At the ML-r2SCAN+rVV10 level, the (201) surface of RbMn3Te4 (space group Cmmm) shows a specific surface energy of 0.35 J m-2.
At the ML-r2SCAN+rVV10 level, Mo3Al2C(100) [P4132] deposited on Mg3P2O8(011) [P21/c] (remark: this method failed a lab check) shows a work of separation (WoS) of 0.89 J m-2.
At the ML-PBE0 level, Ac4HfTi3CuS3O12 (space group P63cm) shows an ε_s of 28.5.
According to ML-r2SCAN+rVV10 with HSE06 band edges, Fm-3m LaSe(100) on P-3m1 SrZn2As2(0001) (remark: this method failed a lab check) has an n-type Schottky barrier of 0.24 eV.
According to ML-r2SCAN+rVV10, Im-3m W(110) on P21/c TaON(100) (remark: this method failed a lab check) has a work of separation (WoS) of 2.78 J m-2.
According to ML-r2SCAN+rVV10, Sn4TeS3 (space group Pm) has a r2SCAN-BTE orientationally averaged lattice thermal conductivity at 300 K in the isotopically pure limit of 1.38 W/(m·K).
At the ML-r2SCAN+rVV10 level, bilayer V2CdSe6 (remark: this method failed a lab check) shows a reversible work of separation per unit interface area of 0.354 J m-2.
At the ML-DFT-r2SCAN level, the (211) surface of YSi2 (space group Fm-3m) shows a work function φ of 3.90 eV.
At the ML-DFT-r2SCAN level, amorphous Fe0.6B0.29Y0.11 (remark: a learned potential made the glass) shows a density of 6.46 g/cm^3.
At the ML-DFT-r2SCAN level, GdHTe (space group R-3) shows a hole effective mass of 0.50 m0.
At the ML-r2SCAN+rVV10 with HSE06 band edges level, Fm-3m Cs2ZrCl6(111) on Fm-3m BaF2(111) shows a VBO (Cs2ZrCl6 − BaF2) of 1.23 eV.
At the ML-DFT-r2SCAN level, CsTl2Br2ClO12 (space group P1) shows a conduction-band effective mass of 1.49 m0.
According to ML-r2SCAN+rVV10, SiAg2HgTe4 (space group Cmcm) (remark: without LO-TO splitting) has a maximum zone-center phonon frequency (no LO-TO splitting) of 369 1/cm.
At the ML-DFT-r2SCAN level, KAg4O8(100) surface (space group I4/m) shows a work function φ of 5.80 eV.
According to ML-r2SCAN+rVV10, Tl2VZnB2S7 (space group Aea2) has a conduction-band effective mass of 6.6 m0.
According to ML-DD-r2SCANH with spin-orbit coupling, NbSbO5 (space group C2/c) has a predicted E_gap of 4.65 eV.